A fitted model's guesses for possibly hypothetical materials.

[ML-r2SCAN] La2Ag12Pt7 (P-6): density of states at the Fermi level = 0.302 per eV per atom
[ML-r2SCAN] CuPd5Pt6 (Immm): density of states at the Fermi level = 1.49 per eV per atom
[ML-r2SCAN] ErTaAgPt9 intermetallic (#123): density of states at the Fermi level = 0.74 per eV per atom
[ML-r2SCAN] PtFe11Ga intermetallic (#12): density of states at the Fermi level = 0.573 per eV per atom
[ML-r2SCAN] Mg2RhCu6 intermetallic (#164): density of states at the Fermi level = 0.354 per eV per atom
[ML-r2SCAN] NiPdSn2 intermetallic (#26): density of states at the Fermi level = 0.347 per eV per atom
[ML-r2SCAN] PtMoCoMn intermetallic (#216): density of states at the Fermi level = 0.572 per eV per atom
[ML-r2SCAN] BaIrSc6 intermetallic (#123): density of states at the Fermi level = 0.94 per eV per atom
[ML-r2SCAN] La2SbO2 (#139): density of states at the Fermi level = 0.155 per eV per atom
[ML-r2SCAN] Sr2CaZr12Ru12 intermetallic (#18): density of states at the Fermi level = 0.358 per eV per atom
[ML-r2SCAN+rVV10] Ba5Zr2Ti5Sb2P2 (#187): density of states at the Fermi level = 0.519 per eV per atom
[ML-r2SCAN] Ba5Sr3La2Zn5In5 (#12): density of states at the Fermi level = 0.576 per eV per atom
[ML-r2SCAN] rubidium potassium fluoride (Rb4K3F10) (#139): density of states at the Fermi level = 0.79 per eV per atom
[ML-r2SCAN] LaPd4Al2 intermetallic (#136): density of states at the Fermi level = 0.449 per eV per atom
[ML-r2SCAN] barium gallium nickel carbide (BaGa2Ni6C3) (#6): density of states at the Fermi level = 0.440 per eV per atom
[ML-r2SCAN] ScZn10GaPd6Pt6 (#71): density of states at the Fermi level = 0.266 per eV per atom